Estimates, from a fitted model

# ML-estimated average volume per atom [Å³]; ML-estimated point of fusion [K]; ML-estimated Debye temperature [K]; ML-estimated enthalpy of formation [eV/atom]; ML-estimated bulk modulus [GPa]
LaSm5CaO10: 15.26 2340 397 -3.72 134
Bi2Se2.5S0.5 [R-3m]: 28.0 984 183 -0.31 43.3
V6Mn7H4O24: 11.63 1242 439 -2.14 87
Co2O12Se3Tl2: 14.43 913 255 -0.97 43.3
Cs3Zr4Ag2F23: 17.02 854 202 -3.34 20.6
Ca0.8Ta0.2Hg3: 23.3 894 146 -0.31 53
AuOPd: 14.60 1248 188 -0.22 124
CeNi2B: 14.07 1406 286 -0.45 124